Values estimated by a neural network for possibly hypothetical materials (not simulated directly):

## TiSe$_{2}$–PtSe$_{2}$ monolayer interface
ML-r²SCAN+rVV10 results
unrelaxed work of adhesion: 0.28 J/m2

## InGaAs (In fraction 0.8125)/InAs heterojunction on In$_{0.75}$Al$_{0.25}$As(001)
ML-HSE06+SOC results
remark: this method failed a lab check
valence band lineup (In$_{0.8125}$Ga$_{0.1875}$As measured from InAs): -0.05 eV

## Se$_{66}$Ge$_{21}$S$_{13}$ glass
ML-r²SCAN+rVV10 results
remark: a learned potential made the glass
per-atom formation energy: -0.11 eV per atom

## Si9H16Cl2PaO8Pr (space group P-1)
ML-r²SCAN+rVV10 results
m$_{h}$*: 4.9 m₀

## BaLaSbO5 (space group Pnma), neutral Ba vacancy, Ba-rich
ML-r²SCAN results
defect formation enthalpy ΔH$_{f}$: 9.47 eV

## PbNa$_{2}$S$_{2}$ (space group C2/c)
ML-r²SCAN, quasi-harmonic to first order results
mean linear thermal expansion coefficient at room temperature from r2SCAN: 22.7 ppm/°C

## Al$_{5}$Ni$_{3}$Zr$_{2}$ (space group Cmc2$_{1}$)
ML-r²SCAN results
G: 74 GPa

## SnO$_{2}$-In$_{2}$O$_{3}$-SiO$_{2}$ glass (molar ratio 56.4:22.7:20.9)
ML-r²SCAN+rVV10 results
remark: a learned potential made the glass
modulus of elasticity: 108 GPa

## Sr2GaSiP (space group P21/m), Co on Si's site
ML-HSE06 results
remark: further charges may be stable
E(−1/0) - E$_{VBM}$: 0.30 eV

## Na8Pd4TeS7 (space group P1)
ML-r²SCAN results
G: 15.9 GPa

## Al$_{2}$O$_{3}$-Na$_{2}$O glass (molar ratio 53:47)
ML-r²SCAN+rVV10 results
remark: a learned potential made the glass
modulus of elasticity: 75 GPa

## niobium ditelluride(0001) slab (space group P6$_{3}$/mmc)
ML-rev-vdW-DF2 results
workfunction: 5.19 eV

## Ge$_{54}$Te$_{24}$Se$_{22}$ glass
ML-r²SCAN results
remark: a learned potential made the glass
static k value: 26.5

## AlAgI$_{4}$(100) slab (space group I$\bar{4}$)
ML-r²SCAN+rVV10 results
ionization potential (IP): 6.62 eV

## Fe$_{53}$P$_{26}$Co$_{21}$ glass
ML-r²SCAN results
remark: a learned potential made the glass
ρ: 7.23 g cm⁻³

## β-(Al$_{0.75}$Ga$_{0.25}$)$_{2}$O$_{3}$/β-(In$_{0.125}$Ga$_{0.875}$)$_{2}$O$_{3}$ heterojunction on β-Ga$_{2}$O$_{3}$(010)
an ML model of a dielectric-dependent hybrid+SOC results
remark: this method failed a lab check
valence band lineup (β-Al$_{1.5}$Ga$_{0.5}$O$_{3}$ measured from β-In$_{0.25}$Ga$_{1.75}$O$_{3}$): -0.08 eV

## GeSi(110) slab (space group F$\bar{4}$3m)
ML-RPBE results
H adsorption energy (RPBE): -0.31 eV

## monolayer SnO on Rh(110)
ML-r²SCAN+rVV10 with HSE06 band edges results
remark: this method failed a lab check
n-type Schottky barrier height: 2.12 eV

## W$_{4}$Se$_{5}$S$_{3}$ (space group R3m)
ML-r²SCAN+rVV10 results
ε(0): 11.5

## Fm$\bar{3}$m CaO(100)/Pca2$_{1}$ Bi$_{2}$MoO$_{6}$(100) heterointerface
ML-r²SCAN+rVV10 with HSE06 band edges results
valence band lineup (CaO measured from Bi$_{2}$MoO$_{6}$): 0.32 eV

## Pm$\bar{3}$m RuAl(100) on top of Pbcn MgTe$_{2}$O$_{5}$(110), lattice match 2
ML-r²SCAN+rVV10 with HSE06 band edges results
remark: this method failed a lab check
n-type Schottky barrier height: 2.02 eV

## tribarium silicate (space group I4/mcm), barium diffusion via vacancies, ion charge: 2, path: the easiest
ML-r²SCAN on a learned potential's paths results
diffusion barrier: 1.28 eV

## Rh$_{2}$SrSb$_{2}$ (space group P4/nmm)
ML-r²SCAN results
formation energy per atom: -0.78 eV per atom

## Pb$_{9}$O$_{4}$Br$_{10}$(001) slab (space group P4/n), from the bulk band edges
ML-HSE06 results
ionization potential (IP): 7.11 eV

## W$_{58}$Ti$_{42}$ glass
ML-r²SCAN results
remark: a learned potential made the glass
ρ: 12.85 g cm⁻³

## Ca$_{2}$In/6H-SiC(0001) Schottky junction
ML-r²SCAN with HSE06 band edges results
remark: this method failed a lab check
n-type Schottky barrier height: 0.97 eV

## LaCuGa2 (space group Cmme), (010) surface
ML-r²SCAN results
workfunction: 3.39 eV

## Mn$_{8}$Ca$_{7}$RuO$_{32}$ (space group P1)
ML-r²SCAN results
predicted band gap: 0.37 eV

## Cu$_{3}$V deposited on a-ZrO$_{2}$, with 2 O/nm² at the interface
ML-r²SCAN results
remark: a learned potential made the glass
unrelaxed W$_{sep}$: 2.41 J/m2

## Ag$_{2}$Hf$_{2}$La (space group I4/mmm)
ML-r²SCAN results
free-carrier plasma frequency: 3.56 eV

## Ga$_{37}$As$_{34}$ (space group P3)
ML-r²SCAN+rVV10 results
formation energy per atom: -0.38 eV per atom

## Zn$_{6}$TaTi$_{2}$ (space group P6/mmm)
ML-r²SCAN results
bulk elastic modulus: 131 GPa